Approximate values from a learned model for materials that may not exist

We ran ML-r2SCAN+rVV10 on NbSiBOx glass (Nb:Si:B = 63:32:5) (remark: a learned potential made the glass) and found that its modulus of elasticity in tension is 59 GPa.

We ran ML-DFT (r2SCAN) on LaPd3Sn(1 0 0) (C2/c) and found that its surface energy is 1.03 J/m^2.

When Br on the Te site in chalcopyrite silver aluminum telluride (at the chemical potential limit most favorable to the defect) is calculated with ML-r2SCAN+rVV10 with HSE06 band edges (remark: further charges may be stable), the formation energy with the Fermi level at midgap is 1.35 eV.

When Mg8ZnAsPd9 (Im-3m) is calculated with ML-DFT-PBEsol, the heat of formation is -0.62 eV/atom.

We ran ML-DFT (r2SCAN) on the (110) surface of BaAg3Au (I4mm) and found that its work function is 3.28 eV.

We ran ML-DFT (r2SCAN) on Hf2Ni/GaSb(001) and found that its interface energy per unit area is 0.28 J/m^2.

When a vacancy on the Ba sublattice in BaAg4S3 (Cmcm) is calculated with ML-hybrid DFT (HSE06) (remark: further charges may be stable), the (+1/0) defect level above the top of the valence band is 0.01 eV.

We ran ML-r2SCAN with HSE06 band edges on Br on the O site in strontium orthogermanate (Fddd) (remark: further charges may be stable) and found that its (+1/0) defect level above the top of the valence band is 3.96 eV.

We ran ML-hybrid DFT (HSE06) on Pt–Tl–As glass (61 at.% Pt, 13 at.% Tl and 26 at.% As) (remark: a learned potential made the glass) and found that its predicted Eg excluding tail states is 2.52 eV.

We ran ML-RPBE on Zn15Cu8Ni12Pt(2 2 1) (Im-3m) and found that its RPBE-calculated hydrogen adsorption energy ΔE_H* is -0.41 eV.

When Cd and Mg on each other's sites in MgCdSe2 (R3m) (charge: 0) is calculated with ML-r2SCAN+rVV10, the close anti-site pair energy is -0.03 eV.

When BiCu2Te2(11-24) (P63/mmc) is calculated with ML-RPBE, the RPBE-calculated hydrogen adsorption energy ΔE_H* is 0.33 eV.

When Re(0001) on top of In2O3(11−20) (corundum type) is calculated with ML-r2SCAN+rVV10 with HSE06 band edges, the electron Schottky barrier is -0.51 eV.

When YSiMgOx glass (Y:Si:Mg = 72:18:10) is calculated with ML-r2SCAN with HSE06's shift (remark: a learned potential made the glass; this method failed a lab check), the predicted Tauc-plot optical bandgap is 5.57 eV.

We ran ML-DFT (r2SCAN) on K2ThSe3 (C2/m) and found that its heat of formation is -1.86 eV/atom.

When Na6Li4Pd5O10 (P-1) is calculated with ML-DFT (r2SCAN), the static dielectric constant κ is 10.3.